Estimates, from a fitted model

# ML-estimated forbidden gap [eV]; ML-estimated Debye characteristic temperature [K]; ML-estimated thermal conductivity [W/mK]; ML-estimated Young's modulus [GPa]
Mg<sub>4</sub>GaNO<sub>7</sub> | 4.05, 632, 3.53, 175
CdBi<sub>0.6</sub>La<sub>0.4</sub>BrO<sub>2</sub> | 2.87, 213, 0.95, 61
Se<sub>0.1</sub>Te<sub>0.9</sub>Cl<sub>4</sub> | 2.87, 149, 0.57, 15.2
CeSbO<sub>2</sub>Br<sub>2</sub> | 2.57, 207, 1.26, 51
BaK<sub>1.92</sub>Tl<sub>0.08</sub>P<sub>2</sub>S<sub>6</sub> | 3.66, 201, 0.86, 26.2
Cd<sub>4</sub>In<sub>6</sub>Hg<sub>3</sub>Te<sub>16</sub> | 0.98, 149, 0.79, 37.2
Ba5As3 | 0.62, 174, 0.80, 41.2
CaCuTeCl | 2.60, 199, 1.21, 41.1
Cs<sub>5</sub>Sb(PSe<sub>3</sub>)<sub>4</sub> | 2.00, 125, 0.53, 16.2
NaSi<sub>3</sub>SbSe<sub>8</sub> | 1.98, 178, 0.71, 28.3
triclinic GaSb<sub>2</sub>Te<sub>2</sub>Br<sub>4</sub> (P-1) | 1.70, 139, 0.59, 22.4
CsYZn<sub>0.06</sub>Hg<sub>0.94</sub>Se<sub>3</sub> | 2.48, 160, 0.56, 40.4
SbTe<sub>0.98</sub>Se<sub>0.02</sub>I | 1.25, 136, 0.88, 28.4
MnB<sub>2</sub>(SN)<sub>2</sub> | 2.64, 369, 10.5, 65
Li<sub>2</sub>GeWO<sub>6</sub> | 4.00, 478, 3.44, 159
Rb3P | 0.87, 142, 0.76, 14.0
Rb2Y1.5La0.5Ti3O10 | 3.37, 465, 1.58, 158
Cs<sub>2</sub>SnI<sub>5.23</sub>Cl<sub>0.77</sub> | 1.35, 101, 0.372, 12.9
Ni3SeO6 | 3.02, 509, 5.7, 174
orthorhombic LiGa<sub>0.97</sub>Bi<sub>0.03</sub>Se<sub>2</sub> (Pna2<sub>1</sub>) | 2.92, 257, 4.06, 45.2
Sm<sub>1.82</sub>Er<sub>0.18</sub>SnS<sub>5</sub> | 1.53, 297, 1.09, 93
Cu2O7Ta2 | 2.47, 404, 3.17, 181
ScAs<sub>4</sub>O<sub>8</sub> | 3.97, 280, 2.21, 44.2
SrCa<sub>2</sub>N<sub>2</sub> | 2.37, 381, 3.49, 88
Y<sub>0.2</sub>Sm<sub>0.8</sub>F<sub>3</sub> | 9.44, 361, 2.32, 112
CaN2Se6 | 2.04, 187, 1.74, 28.6
Zn<sub>2</sub>SiP<sub>4</sub>Sn | 1.93, 406, 11.5, 120
Mn0.93Zn0.07SiN2 | 3.68, 682, 12.6, 234
SrScAlO<sub>4</sub> | 5.83, 575, 3.19, 192
InP<sub>0.96</sub>Sb<sub>0.04</sub> | 1.25, 296, 22.8, 83
orthorhombic HoFeS<sub>3</sub> (Pnma) | 0.77, 308, 1.69, 100
Ba6Nb4Se11O5 | 1.54, 206, 0.76, 56